Estimates, from a fitted model

Columns: ML-estimated formation enthalpy [eV/atom]; ML-estimated thermal conductivity [W m⁻¹ K⁻¹]; ML-estimated Debye temperature [K]
Ce2MoN3 | -1.48 4.68 400
ErOI | -2.99 3.07 200
Cs2KYCl6 | -2.51 0.82 180
Zn0.9Al0.1O | -1.98 12.3 450
Ho2CoSb2S7 | -1.14 0.85 260
Yb3Ga8 | -0.48 25.2 260
ReAgTe4 | -0.09 1.11 160
In2V | -0.02 3.37 260
SrY2Ir3O10 | -2.16 2.99 380
Al2HgO4 [Fd-3m, #227] | -2.57 4.60 430
LiCeF4 | -4.02 2.70 380
ScPd2 | -0.84 33.0 290
BaHg2 | -0.54 9.2 130
Li2Eu | -0.03 13.6 180
Sb4Rh3 | -0.45 10.1 270
La3Si | -0.49 7.5 190
SrBrCl | -2.71 1.10 210
FeTe2Pb2 | -0.17 0.81 140
In5Rh2 | -0.40 14.5 270
Yb2Mn3Pd6Cl30 | -1.09 1.19 160
Zr13P4 | -0.95 3.68 300
Cs2Ru2O5 | -1.45 1.96 230
MgAgCl3 | -1.58 0.70 220
Cu5MoS8 | -0.37 2.49 270
PC | 0.12 96 760
SnIn6Te10 | -0.39 0.65 160
SiTeW | -0.14 9.0 240
GdTi3H3O9 | -2.76 1.82 510
Bi4La5 | -1.07 1.07 170
HfBi2 | -0.33 11.3 190
AgRu3O4F2 | -1.11 2.75 310
CsCdH2Br5 | -1.10 0.496 110